Similarly, the ML-estimated formation enthalpy of V₂WO₇ is -2.32 eV per atom.

Room-temperature ML-estimated volume per atom of Sr₂CaAl₂O₆ (Pnma, #62): 12.7 Å³/atom

Ge₂Pd has an ML-estimated thermal conductivity κ of 23.6 W/(m K).

As a reference point, Fe2As2O7 has an ML-estimated bulk modulus B of 139 GPa.